Surrogate-model predictions

## HfZrO4 (Pc), P on O's site next to W on Hf's site, an ordered alloy
estimated HSE06 results
remark: shallow levels aren't counted
transition level below conduction band (0/-1): 1.65 eV

## monoclinic InGaZnO$_{4}$ (P2/m, No. 10), complex of antimony replacing indium and antimony replacing indium, ordered arrangement of the alloy atoms
ML-estimated HSE06 results
remark: shallow levels aren't counted
transition level below conduction band (+4/+2): 0.08 eV

## 4H-SiC, complex of scandium replacing carbon and interstitial hydrogen
ML-HSE06 results
remark: shallow levels aren't counted
transition level below conduction band (0/-1): 0.48 eV

## baddeleyite-type HfO$_{2}$, complex of lutetium replacing hafnium and a hafnium vacancy defect
ML-HSE06 results
remark: shallow levels aren't counted
transition level below conduction band (-1/-3): 3.51 eV

## β-Si$_{3}$N$_{4}$ (P6$_{3}$/m, No. 176), complex of tellurium replacing nitrogen and zirconium replacing silicon
ML-estimated HSE06 results
remark: shallow levels aren't counted
transition level below conduction band (+3/+2): 5.47 eV

## GaAs, complex of an arsenic-on-gallium antisite and scandium replacing gallium
surrogate HSE06 results
remark: shallow levels aren't counted
transition level below conduction band (+1/0): 0.56 eV